Properties predicted by machine learning for materials that may not exist (not calculations):

At the ML-hybrid DFT (HSE06) level, C18P17BrS3 (space group P21) shows an estimated minimum direct band gap with spin-orbit coupling of 2.38 eV.

According to ML-r2SCAN+rVV10, Li₆Na₃Rb₂KS₆ (space group P3̄m1, no. 164) has an estimated minimum direct band gap with spin-orbit coupling of 3.27 eV.

According to ML-r2SCAN+rVV10, GaTl₂TaHfLaSe₆ (space group P1̄, no. 2) has an estimated minimum direct band gap with spin-orbit coupling of 0.49 eV.

According to ML-hybrid DFT (HSE06), CsCaPoPb (space group P6₃/mmc, no. 194) has an estimated minimum direct band gap with spin-orbit coupling of 0.56 eV.

According to ML-r2SCAN+rVV10, SbTeI (antimony telluroiodide) (space group C2/m, no. 12) has an estimated minimum direct band gap with spin-orbit coupling of 1.03 eV.

At the ML-DFT (r2SCAN) level, KPbVO4 (space group P21/m) shows an estimated minimum direct band gap with spin-orbit coupling of 3.72 eV.

According to ML-hybrid DFT (HSE06), BiSeBr (bismuth selenobromide) (space group P3m1, no. 156) has an estimated minimum direct band gap with spin-orbit coupling of 0.97 eV.

According to ML-hybrid DFT (HSE06), Rb₂SeCl₆ (space group P2₁/c, no. 14) has an estimated minimum direct band gap with spin-orbit coupling of 3.32 eV.